Approximate values: calculated results with some random noise added.

With the approximate DFT (r2SCAN) functional, the shift of the VBO and CBO (AlN − GaN) for the AlN/GaN(0001) heterojunction with an interfacial Sb_N defect (0.71 × 10¹⁴ atoms per square centimeter) works out to -0.08 eV.
According to approximate hybrid DFT (HSE06), the metastable (6+/5+) charge transition level below the CBM for a carbon atom occupying an oxygen lattice site in bixbyite In2O3 (No. 206) (remark: C_O(+6) may not be converged) equals about 0.93 eV.
In the approximate DFT (r2SCAN) description of substitutional S on Ge or Si sites at the Si0.5Ge0.5/Ge(001) interface (1.55 × 10¹⁴ atoms per square centimeter) (remark: the alloy is an ordered stand-in), the interstitial site energy at the interface, referenced to the main interface site is about 0.0 eV.
Density functional theory with approximate DFT (r2SCAN) puts the migration barrier Em in the [0 0 1] direction for the phosphorus–vacancy pair moving on the nitrogen sublattice in β-Si3N4 (No. 176, singly positive) (remark: At the highest saddle the closed shell isn't the lowest electronic state) at about 4.92 eV.
For an interstitial fluorine atom at the interface of In0.5Al0.5As grown on (001)-oriented InP (0.72 × 10¹⁴ atoms per square centimeter), the energy to transfer the dopant from the InP interior to the interface at the approximate DFT (r2SCAN) level of theory is -0.45 eV.
The approximate hybrid DFT (HSE06) data give the metastable donor ionization energy (+/0) for a defect pair of a scandium atom occupying an aluminum lattice site and a germanium atom occupying an aluminum lattice site in AlN as about 1.11 eV.
The approximate hybrid DFT (HSE06) value of the (3+/2+) charge transition level above the VBM for As on Ga's site next to As on Ga's site in zinc-blende GaAs (F-43m) is about -0.39 eV.
Based on approximate DFT (r2SCAN), the valence band lineup (Ge measured from Si) for the Ge-on-Si(110) heterointerface is estimated at 0.78 eV.
The approximate r²SCAN+rVV10 with HSE06 band edges conduction band lineup (SnO2 measured from ThCu2P2) for P42/mnm SnO2(100) on P-3m1 ThCu2P2(10-11) is -0.4 eV.
In approximate DFT (r2SCAN), the migration barrier Em in the [0 0 1] direction associated with Co migration by the interstitial mechanism in TiO2 (P42/mnm, rutile, charge +3) (remark: 1 of the search's elastic bands or relaxations gave no result, which could hide a lower path; The test that the top is a first-order saddle didn't settle; At the highest saddle the closed shell isn't the lowest electronic state; If the spin changes on the way, to 2 unpaired electrons, the barrier in r2SCAN could be as low as 1.09 eV; If the spin changes on the way, to 2 unpaired electrons, the barrier in HSE06 could be as low as 0.88 eV; If the spin changes on the way, to 4 unpaired electrons, the barrier in r2SCAN in the smaller cell could be as low as 1.37 eV) is 2.58 eV.
The approximate hybrid DFT (HSE06) value of the binding energy (energy released on pairing) for neutral pair from neutral constituents for a defect pair of a phosphorus atom occupying a germanium lattice site and a phosphorus atom occupying a germanium lattice site in alpha-quartz GeO2 (remark: the host may rearrange around P_Ge–P_Ge(0)) is about 1.53 eV.
